glassy SiScON (38.7 at.% Si, 1.2 at.% Sc, 22.3 at.% O and 37.9 at.% N); ML-r2SCAN+rVV10 (remark: a learned potential made the glass); density (d): 2.87 g/cm3
glassy Ge2Te7Se; ML-r2SCAN+rVV10 (remark: a learned potential made the glass); density (d): 5.31 g/cm3
glassy TaSiBON (14.5 at.% Ta, 12.9 at.% Si, 4.8 at.% B, 64.3 at.% O and 3.4 at.% N); ML-r2SCAN+rVV10 (remark: a learned potential made the glass); density (d): 4.85 g/cm3
glassy AlSiGaHfON (24.8 at.% Al, 10 at.% Si, 6.5 at.% Ga, 2.2 at.% Hf, 27.1 at.% O and 29.4 at.% N); ML-r2SCAN+rVV10 (remark: a learned potential made the glass); density (d): 3.83 g/cm3
amorphous Fe76Zr11P7Ga6; ML-DFT-r2SCAN (remark: a learned potential made the glass); density (d): 7.34 g/cm3
glassy Zr-B (44 at.% B, balance Zr); ML-DFT-r2SCAN (remark: a learned potential made the glass); density (d): 6.00 g/cm3
glassy silicon boron aluminum oxide (B/(Si+B+Al) = 0.18, Al/(Si+B+Al) = 0.08); ML-r2SCAN+rVV10 (remark: a learned potential made the glass); density (d): 2.16 g/cm3
glassy titanium zirconium aluminum silicon oxide (Zr/(Ti+Zr+Al+Si) = 0.27, Al/(Ti+Zr+Al+Si) = 0.18, Si/(Ti+Zr+Al+Si) = 0.13); ML-r2SCAN+rVV10 (remark: a learned potential made the glass); density (d): 4.03 g/cm3
amorphous Ge21Sb11Al3Te65; ML-r2SCAN+rVV10 (remark: a learned potential made the glass); density (d): 5.50 g/cm3
glassy Te-Ge-Ag (46 at.% Ge and 5 at.% Ag, balance Te); ML-r2SCAN+rVV10 (remark: a learned potential made the glass); density (d): 5.70 g/cm3
melt-quenched amorphous W-B-Fe (38 at.% B and 18 at.% Fe, balance W); ML-DFT-r2SCAN (remark: a learned potential made the glass); density (d): 13.97 g/cm3
glassy yttrium tellurium oxide (Te/(Y+Te) = 0.45); ML-r2SCAN+rVV10 (remark: a learned potential made the glass); density (d): 5.33 g/cm3